Learned estimates of DFT results for real and hypothetical materials:

According to ML-r2SCAN+rVV10, Hf3TeS5 (P31m) has a hole mass of 0.56 m_e. According to ML-r2SCAN+rVV10, triclinic C₉H₁₂ClN₃O₃Sn (P1̄) has a hole mass of 7.7 m_e. According to ML-r2SCAN+U+rVV10, trigonal Fe₄KCl₉ (P3̄m1) has a hole mass of 19.1 m_e. At the ML-DFT (r2SCAN) level, triclinic Al₂Ge₅O₁₃ (P1̄) shows a hole mass of 2.16 m_e. At the ML-r2SCAN+rVV10 level, monoclinic SnScCuTe₃ (P2₁/m) shows a hole mass of 0.49 m_e. At the ML-r2SCAN+rVV10 level, C3H3IN2 (C2) shows a hole mass of 3.3 m_e. According to ML-r2SCAN+rVV10, monoclinic InCdCsBr₄ (P2₁/m) has a hole mass of 1.49 m_e. According to ML-r2SCAN+rVV10, RbAgGa2Cl8 (P-3) has a hole mass of 7.4 m_e. According to ML-r2SCAN+U, rhombohedral BaNi₂P₂O₈ (R3̄) has a hole mass of 6.5 m_e. At the ML-r2SCAN+rVV10 level, triclinic Cs₆RbGaTe₁₅Pb₄ (P1) shows a hole mass of 1.82 m_e. At the ML-r2SCAN+rVV10 level, Cs2NaBiCl6 (Fm-3m) shows a hole mass of 2.19 m_e. At the ML-r2SCAN+rVV10 level, monoclinic Ni₂Zn₂P₄Se₉S₃ (P2₁) shows a hole mass of 2.15 m_e. According to ML-HSE06 with spin-orbit coupling where it matters, averaged at 300 K, over all directions, Cu2SrGeTe2S2 (C2) has a mean hole mass in HSE06 of 0.54 mₑ. At the ML-r2SCAN+rVV10 level, Rb3Cs2CuAs2 (R-3m) shows a hole mass of 1.70 m_e. At the ML-r2SCAN+rVV10 level, orthorhombic SnH₃SI₃ (Pmc2₁) shows a hole mass of 0.39 m_e. At the ML-DFT (r2SCAN) level, tetragonal Sc₂Sr₃O₅S (P4/mmm) shows a hole mass of 1.28 m_e.